# Approximate values from a learned model for possibly hypothetical materials (not simulated directly)

formula, space group, case, functional, result
monoclinic ClH2O2Tm, P21/m, for T = 300 K, ML-r2SCAN+rVV10, four-phonon percentage of the total scattering rate of heat-carrying phonons 9.3
tetragonal Al10AuMn2Sc2Si3, P4/mmm, -, ML-r²SCAN, imaginary dielectric function ε2 (interband only) at 1.25 eV 29.8
cubic gold zirconium fluoride (Au3ZrF), Pm-3m, -, ML-r2SCAN+rVV10, ρ 13.7 g/cm³
C7H3Cl2NO, P-1, -, ML-r2SCAN+rVV10 shifted to the HSE06 gap, lowest photon energy with direct absorption coefficient α_dir ≥ 1 μm⁻¹ 3.78 eV